ML estimates for possibly hypothetical materials (not simulated directly)

When amorphous Si61Al39 oxynitride with 5% N is calculated with ML-r2SCAN meta-GGA (remark: a learned potential made the glass), the formation energy is -2.85 eV/atom.
We ran ML-r2SCAN+rVV10 with HSE06 band edges on Te incorporated on the H sublattice in trigonal KNa₂RhH₆ in P3̄m1 (in the growth regime where the defect forms most readily) (remark: further charges may be stable) and found that its formation energy with Fermi level in mid gap is 2.26 eV.
We ran ML-r2SCANh on orthorhombic BaSrP₂O₇ in Pnma and found that its formation energy is -3.07 eV per atom.
We ran ML-HSE06 hybrid DFT on monoclinic NaLiP₂O₆ in C2/c and found that its estimated band gap is 7.50 eV.
When amorphous 56.1SiO₂–27.4Al₂O₃–16.6HfO₂ (mol%) is calculated with ML-r2SCAN+rVV10 (remark: a learned potential made the glass), the density is 3.54 g/cm³.
We ran ML-r2SCAN+rVV10 with HSE06 band edges on the monolayer HfS₂/CuZn (110) interface (remark: this method failed a lab check) and found that its electron barrier is 0.28 eV.
When the monolayer WSe₂/RuAl (110) interface is calculated with ML-r2SCAN+rVV10 with HSE06 band edges (remark: this method failed a lab check), the electron barrier is 0.86 eV.
We ran ML-r2SCAN meta-GGA on rhombohedral Ca₃MgGa₄N₄ in R3 and found that its resistivity at 300 K is 27.6 μΩ cm.
When tetragonal InGaP₂ (100) [zincblende (110)]/α-CdP₂ (110), lattice match 3 is calculated with ML-r2SCAN+rVV10 (remark: this method failed a lab check), the work of separation is 0.94 J/m².
We ran ML-r2SCAN with HSE06's shift on amorphous Y45Fe31Bi24 oxide (remark: a learned potential made the glass; this method failed a lab check) and found that its estimated Tauc gap is 3.65 eV.
We ran ML-r2SCAN+rVV10 with HSE06 band edges on Rh (001) in contact with corundum-structured Ga₂O₃ (011̄2) and found that its electron barrier is 1.62 eV.
We ran ML-r2SCAN meta-GGA on Ag5Sn4Ge6P5Se20 in I-42m and found that its electronic permittivity by r2SCAN is 9.3.
We ran ML-r2SCAN+rVV10 on CaBa3Al2 in C2/m and found that its formation energy is -0.12 eV per atom.
When the monolayer GaS/ZrN (100) interface is calculated with ML-r2SCAN+rVV10, the unrelaxed work of separation is 1.45 J/m².
When cubic PmAg₄Cd in F4̄3m is calculated with ML-r2SCAN meta-GGA, the shear modulus is 32.4 GPa.
We ran ML-HSEsol on monoclinic KNa₅Ba₃O₆ in P2₁/m and found that its estimated band gap is 4.04 eV.